Ra2Pb4S5O5 (R3) | ML-DFT-r2SCAN | elastic modulus: 35 GPa
Na2RhTiO6 (Fm-3m) | ML-DFT-r2SCAN | elastic modulus: 245 GPa
YNiAu4 (P-6m2) | ML-DFT-r2SCAN | elastic modulus: 101 GPa
GeGa3Te4 (C2/m) | ML-r2SCAN+rVV10 | elastic modulus: 35 GPa
CaIrAs (Pnma) | ML-DFT-r2SCAN | elastic modulus: 135 GPa
Sc2WO6 (P321) | ML-DFT-r2SCAN | elastic modulus: 192 GPa
NiPtBi2 (P-3m1) | ML-r2SCAN+rVV10 | elastic modulus: 102 GPa
LiScTeO5 (P21/c) | ML-DFT-r2SCAN | elastic modulus: 165 GPa